Surrogate-model predictions

Pnma SrNbO$_{3}$(100) deposited on P2/c gadolinium tantalate (001) by ML-predicted r²SCAN+rVV10 (remark: this method failed a lab check: work of separation) => work of separation 2.05 J/m²
Fm$\bar{3}$m tantalum nitride (100) deposited on Fm$\bar{3}$m iridium(110) by ML-predicted r²SCAN+rVV10 => work of separation 4.52 J/m²
Fm$\bar{3}$m copper(110) deposited on Pnma chrome carbide (001) by ML-predicted r²SCAN+rVV10 => work of separation 3.6 J/m²
Cmcm TaB(111) on C2/c Cu6Sn5(001) by ML-predicted r²SCAN+rVV10 => work of separation 3 J/m²
Im$\bar{3}$m radium(100) deposited on P2$_{1}$/c tantalum oxynitride (100) by ML-predicted r²SCAN+rVV10 (remark: this method failed a lab check: work of separation) => work of separation 1.48 J/m²
P-3m1 ThCu2P2(10-11) on Pnma MoO3(100) by ML-predicted r²SCAN+rVV10 => work of separation 1.25 J/m²
P6$_{3}$/mmc cobalt(10$\bar{1}$0) deposited on R$\bar{3}$ MgPdF$_{6}$(01$\bar{1}$2) by ML-predicted r²SCAN+rVV10 (remark: this method failed a lab check: work of separation) => work of separation 1.84 J/m²
Pm$\bar{3}$m PrCd(100) deposited on P$\bar{6}$m2 niobium nitride (10$\bar{1}$0) by ML-predicted r²SCAN+rVV10 => work of separation 2.73 J/m²